Machine-learning estimates, not calculations

With ML-estimated r²SCAN+rVV10, we obtain for the fluorite-type PtIn2(110)/AlB2-type ThNi2(10-10) interface a work of separation of 2.87 J/m2.
Calculations on Fm-3m YSb(100) on R32 Ni3Se2(10-11) with ML-estimated r²SCAN+rVV10 yield a work of separation of 1.34 J/m2.
Calculations on the cubic LaRu2(111)/tetragonal CoSn2(100) interface with ML-estimated r²SCAN+rVV10 yield a work of separation of 2.61 J/m2.
With ML-estimated r²SCAN+rVV10, we obtain for P63/mmc Dy(10-11) on Im-3m Mo(110) a work of separation of 3.44 J/m2.
With ML-estimated r²SCAN+rVV10, we obtain for the tetragonal MoSi2(001)/cubic Fe(110) interface a work of separation of 4.48 J/m2.
With ML-estimated r²SCAN+rVV10, we obtain for Pa-3 PdSb2(110) on Fm-3m ZrB12(110) a work of separation of 2.4 J/m2.
Calculations on the anti-K2NiF4-type Ca4P2O(001)/chalcopyrite AgInTe2(001) interface with ML-estimated r²SCAN+rVV10 yield a work of separation of 1.13 J/m2.
With ML-estimated r²SCAN+rVV10, we obtain for the cubic TbHg(110)/CsCl-type VTc(110) interface a work of separation of 3.26 J/m2.